Machine-learning estimates, not calculations

Calculations on P63/mmc Ti2AlC(0001) on Fm-3m PbTe(110) with surrogate r²SCAN+rVV10 (remark: this method failed a lab check: work of separation) yield a W_sep of 2.07 J/m2. Calculations on the Pnma PtSi(101)/I4/mmm VNi3(101) interface with surrogate r²SCAN+rVV10 yield a W_sep of 5.1 J/m2. Calculations on F-43m YNiSb(110) on Pca21 ZrO2(110) with surrogate r²SCAN+rVV10 yield a W_sep of 1.78 J/m2. With surrogate r²SCAN+rVV10, we obtain for K(110)/ZnGa2O4(001) (remark: this method failed a lab check: a work of adhesion's change between two substrates) a W_sep of 1.09 J/m2. Calculations on the Im-3m W(110)/P-62m Pt2Ge(11-21) interface with surrogate r²SCAN+rVV10 yield a W_sep of 4.4 J/m2. With surrogate r²SCAN+rVV10, we obtain for the P4/mbm Mo3B2(201)/Pnnm PtGe2(010) interface a W_sep of 3.13 J/m2. With surrogate r²SCAN+rVV10, we obtain for the Fm-3m NaBr(100)/Fm-3m NiO(100) interface a W_sep of 0.47 J/m2. Calculations on the Pm-3n Mo3Si(111)/P6_3/mmc Ho(0001) interface with surrogate r²SCAN+rVV10 yield a W_sep of 3.82 J/m2.